Rb2CuCl3F [Amm2]
functional: ML-r2SCAN+U
bulk modulus K: 20 GPa

Ag2MnV2O7 [P-421m]
functional: ML-r2SCAN+U
bulk modulus K: 56 GPa

Sc5InZn4 [Pmmn]
functional: ML-r2SCAN
bulk modulus K: 80 GPa

Pd2TiAl [Fm-3m]
functional: ML-r2SCAN
bulk modulus K: 174 GPa